Machine-learning estimates, not calculations

compound	symmetry	system	functional	remark	result
hafnium(IV) oxide	Pca2<sub>1</sub>, no. 29	O-vacancy-assisted migration of O-site N, polar orthorhombic, 1- charge state	ML-predicted HSE06	-	migration barrier 2.91 eV
beta-Si3N4	P63/m	Mn on Si's site next to Zn on Si's site	ML-estimated HSE06	-	E<sub>bind</sub> for Mn<sub>Si</sub><sup>+1</sup> + Zn<sub>Si</sub><sup>-1</sup> ⇌ (Mn<sub>Si</sub>-Zn<sub>Si</sub>)<sup>0</sup> (positive means attraction) 0.98 eV
carbon	Fd-3m, no. 227	complex of a Mn interstitial defect and an Al substitutional (Mn<sub>i</sub>–Al<sub>C</sub>)	ML-estimated HSE06	-	E<sub>bind</sub> for Al<sub>C</sub><sup>-1</sup> + Mn<sub>i</sub><sup>+1</sup> ⇌ (Al<sub>C</sub>-Mn<sub>i</sub>)<sup>0</sup> (positive means attraction) 2 eV
titanium(IV) oxide	P4<sub>2</sub>/mnm, no. 136	migration of the Mo interstitial, rutile, 3+ charge state	ML-estimated r2SCAN	-	migration barrier 1.82 eV
HfZrO4	Pc	Fe migration by the interstitial mechanism, ordered ferroelectric, charge +1	surrogate HSE06	-	migration barrier 1.98 eV
HfSiO4	I41/amd	Ar migration by the interstitial mechanism, zircon-type, charge 0	ML-r2SCAN	-	migration barrier 0.15 eV
bixbyite diindium trioxide	-	complex of a Zr-for-In substitution and a Be-for-In substitution (Zr<sub>In</sub>–Be<sub>In</sub>)	estimated HSE06	shallow levels aren't counted	trap level E<sub>t</sub> − E<sub>v</sub> (+2/+1) 0.59 eV
β-gallium sesquioxide	-	complex of a Na-for-Ga substitution and a Mg-for-Ga substitution (Na<sub>Ga</sub>–Mg<sub>Ga</sub>)	estimated HSE06	shallow levels aren't counted	trap level E<sub>t</sub> − E<sub>v</sub> (−2/−3) 2.08 eV
gallium mononitride	-	complex of a F interstitial defect and a Co interstitial defect (F<sub>i</sub>–Co<sub>i</sub>)	estimated HSE06	-	E<sub>bind</sub> for neutral pair from neutral constituents (positive means attraction) 3.43 eV
zincblende Si<sub>0.5</sub>Ge<sub>0.5</sub>	-	complex of a F interstitial defect and a C interstitial defect (F<sub>i</sub>–C<sub>i</sub>), ordered alloy	surrogate HSE06	-	E<sub>bind</sub> for C<sub>i</sub><sup>+1</sup> + F<sub>i</sub><sup>-1</sup> ⇌ (C<sub>i</sub>-F<sub>i</sub>)<sup>0</sup> (positive means attraction) 1.25 eV
hexagonal lanthanum sesquioxide	-	complex of a Cu interstitial defect and a Si-for-La substitution (Cu<sub>i</sub>–Si<sub>La</sub>)	estimated HSE06	shallow levels aren't counted	trap level E<sub>t</sub> − E<sub>v</sub> (+2/0) 4.18 eV
h-boron nitride	P6<sub>3</sub>/mmc, no. 194	complex of an Y-for-B substitution and a Ge-for-B substitution (Y<sub>B</sub>–Ge<sub>B</sub>)	ML-HSE06	shallow levels aren't counted	trap level E<sub>t</sub> − E<sub>v</sub> (+2/+1) 0.31 eV
aluminium arsenide	-	complex of a Na interstitial defect and a N-for-As substitution (Na<sub>i</sub>–N<sub>As</sub>)	surrogate HSE06	shallow levels aren't counted	trap level E<sub>t</sub> − E<sub>v</sub> (+1/−1) 1.92 eV
CaF2	Fm-3m	Ge on Ca's site next to O on F's site	surrogate HSE06	-	E<sub>bind</sub> for neutral pair from neutral constituents (positive means attraction) 1.84 eV
germanium	-	Te-vacancy complex (v<sub>Ge</sub>–Te<sub>Ge</sub>)	ML-estimated HSE06	shallow levels aren't counted	acceptor ionization energy (0/−1) 0.23 eV
theta-aluminum(III) oxide	-	complex of the O self-interstitial and a Fe interstitial defect (O<sub>i</sub>–Fe<sub>i</sub>)	ML-predicted HSE06	shallow levels aren't counted	acceptor ionization energy (0/−1) 3.76 eV
ZrSiO4	I41/amd	Ga migration by the interstitial mechanism, zircon-type, charge +3	ML-predicted r2SCAN	-	migration barrier 0.3 eV
monoclinic ZrO2	P21/c	Ga on Zr's site next to P on O's site	estimated HSE06	-	E<sub>bind</sub> for E<sub>F</sub> at the CBM (positive means attraction) 0.79 eV
carborundum	F-43m, no. 216	C-vacancy-assisted migration of C-site Cr, 3C, neutral charge state	ML-predicted r2SCAN	-	migration barrier 5.46 eV
gallium monoarsenide	-	complex of a Be-for-Ga substitution and an Ag-for-Ga substitution (Be<sub>Ga</sub>–Ag<sub>Ga</sub>)	estimated HSE06	-	E<sub>bind</sub> for Ag<sub>Ga</sub><sup>0</sup> + Be<sub>Ga</sub><sup>-1</sup> ⇌ (Ag<sub>Ga</sub>-Be<sub>Ga</sub>)<sup>-1</sup> (positive means attraction) 0.06 eV
aluminium nitride	-	complex of a Na-for-Al substitution and a C-for-N substitution (Na<sub>Al</sub>–C<sub>N</sub>)	ML-predicted HSE06	shallow levels aren't counted	trap level E<sub>t</sub> − E<sub>v</sub> (+4/+2) 0.89 eV
alpha-quartz silicon(IV) oxide	P3<sub>2</sub>21, no. 154	complex of the Si self-interstitial and a Zr-for-Si substitution (Si<sub>i</sub>–Zr<sub>Si</sub>)	estimated HSE06	shallow levels aren't counted	acceptor ionization energy (0/−1) 6.21 eV
indium monophosphide	-	complex of a Li interstitial defect and a Ca-for-In substitution (Li<sub>i</sub>–Ca<sub>In</sub>)	ML-HSE06	-	E<sub>bind</sub> for neutral pair from neutral constituents (positive means attraction) 1.77 eV
elemental silicon	-	complex of a N interstitial defect and a Pd substitutional (N<sub>i</sub>–Pd<sub>Si</sub>)	ML-predicted HSE06	shallow levels aren't counted	trap level E<sub>t</sub> − E<sub>v</sub> (+1/0) 0.38 eV